Neural-network predictions for materials that may not exist

triclinic MgGa2TeS3 [P1, triclinic] was studied in ML-r2SCAN, where its distance to the next conduction band equals 0.41 eV.
triclinic Tl3Ag6Sn2Bi3O16 [P-1, triclinic] was studied in ML-r2SCAN, where its distance to the next conduction band equals 0.62 eV.